Compound  Symmetry  Theory  Bulk modulus [GPa]
Sr23ScSn4O32  Cmmm  ML-r2SCAN  95